# Output of a DFT surrogate for possibly hypothetical materials (not simulated directly)

| crystal | space group | case | theory | remark | result |
|---|---|---|---|---|---|
| cubic Li1 Sb5 Se8 | F$\bar{4}$3m | - | ML-r²SCAN+rVV10 | without LO-TO splitting | top zone-centre optical mode 262 1/cm |
| Zr$_{3}$Ir–amorphous SiO$_{2}$ interface | - | - | ML-r²SCAN | a learned potential made the glass; this method failed a lab check | eWF 3.55 eV |
| Fd-3m C(100) on Fm-3m PbSe(100) | - | - | ML-r²SCAN+rVV10 with HSE06 band edges | - | hole barrier from C into PbSe -1.13 eV |
| YPd5Zn2 | P4/mbm | - | ML-r²SCAN | - | estimated bandgap 0.00 eV |
| non-crystalline H$_{20}$N$_{50}$Ni$_{30}$ (density 3.156 g/cm³) | - | - | ML-r²SCAN+rVV10 | a learned potential made the glass | per-atom formation energy 0.23 eV per atom |
| amorphous S25Te75 | - | - | ML-r²SCAN with HSE06's shift | a learned potential made the glass; this method failed a lab check | estimated Tauc gap 0.56 eV |
| monoclinic I6 Lu1 Na3 (001) | C2 | - | ML-r²SCAN+rVV10 | - | E$_{vac}$ − E$_{VBM}$ 6.54 eV |
| orthorhombic Al3 Cu1 V12 | Pmmm | - | ML-PBEsol + SOC | - | ρ(300 K) 180 μΩ-cm |
| hexagonal Ca1 Cu1 Si1 | P6$_{3}$/mmc | - | ML-r²SCAN | - | Drude plasma energy ħΩ_p 5.34 eV |
| rhombohedral Au4 Hf3 N6 Ti6 (11$\bar{2}$0) | R3m | - | ML-RPBE | - | DFT-RPBE adsorption energy E$_{ads}$ of H -0.72 eV |
| Pd3P on AlGaAs2(110) | - | - | ML-r²SCAN with HSE06 band edges | this method failed a lab check | barrier height Φ$_{Bn}$ 0.96 eV |
| Zn$_{2}$In$_{2}$S$_{5}$ homobilayer | - | - | ML-r²SCAN+rVV10 | this method failed a lab check | work of separation 0.521 J m⁻² |
| 1L-TiS$_{3}$/MoSi$_{2}$(110) | - | - | ML-r²SCAN+rVV10 with HSE06 band edges | this method failed a lab check | barrier height Φ$_{Bn}$ 0.16 eV |
| CdSe(0001) covered by Bi | - | - | ML-r²SCAN | - | interface energy E$_{int}$ 0.41 J m⁻² |
| orthorhombic ordered Sn$_{0.75}$Ge$_{0.25}$S$_{2}$ | Immm | - | ML-r²SCAN | - | compression modulus 44.1 GPa |
| hexagonal Ca1 Ge2 Ni3 (21$\bar{3}$0) | P6$_{3}$/mmc | - | ML-r²SCAN | - | surface energy σ 1.37 J m⁻² |
| Ag3MgCu6B2S6 | Cm | - | ML-r²SCAN | - | ΔH$_{f}$ -0.29 eV per atom |
| monoclinic Br6 F1 Li4 V1 | Cm | - | ML-r²SCAN+U | - | electron effective mass m* 21.0 m_0 |
| R3m BaTiO$_{3}$(11$\bar{2}$0) on a P4$_{2}$/mnm CrO$_{2}$(100) substrate | - | - | ML-r²SCAN+rVV10 | this method failed a lab check | work of separation 1.54 J m⁻² |
| Ba2Sb2O7 | P-4n2 | - | ML-r²SCAN | - | electronic part of the relative permittivity (ε$_{el}$) 3.83 |
| NaB12CP | Ima2 | - | ML-r²SCAN | - | compression modulus 197 GPa |
| trigonal N8 Nb3 Tb6 | P$\bar{3}$1m | - | ML-r²SCAN | 4f levels left out | estimated bandgap 0.00 eV |
| orthorhombic Be3 Ni6 Ti1 (310) | Cmc2$_{1}$ | - | ML-r²SCAN | - | E$_{vac}$ − E$_{F}$ 4.67 eV |
| IrO2 on 3C-SiC(001) | - | - | ML-r²SCAN | - | interface energy E$_{int}$ -3.67 J m⁻² |
| non-crystalline Al$_{2}$O$_{3}$–MgO (44.9 mol% Al$_{2}$O$_{3}$, 55.1 mol% MgO) | - | - | ML-r²SCAN with HSE06's shift | a learned potential made the glass; this method failed a lab check | estimated Tauc gap 4.98 eV |
| Fm$\bar{3}$m PrN(100) on a F$\bar{4}$3m InP(100) substrate | - | - | ML-r²SCAN+rVV10 | this method failed a lab check | work of separation 1.25 J m⁻² |
| non-crystalline Se$_{53}$Y$_{47}$ | - | - | ML-r²SCAN+rVV10 | a learned potential made the glass | Young modulus 58 GPa |
| Pnma Co$_{2}$Si(100) on a P6$_{3}$/mmc MgMoN$_{2}$(0001) substrate | - | - | ML-r²SCAN+rVV10 | this method failed a lab check | work of separation 3.66 J m⁻² |
| Ba2Ta2O7 | P31m | - | ML-HSE | without LO-TO splitting | top zone-centre optical mode 887 1/cm |
| Fe4BeSi8 | Pm-3m | - | ML-r²SCAN | - | modulus of rigidity (G) 102 GPa |
| monoclinic Ni5 O6 (100) | C2/m | - | ML-r²SCAN | - | surface energy σ 0.95 J m⁻² |
| orthorhombic ordered Hg$_{0.5}$Mg$_{0.5}$Te (110) | Pmc2$_{1}$ | from the bulk band edges | ML-HSE | - | E$_{vac}$ − E$_{VBM}$ 5.76 eV |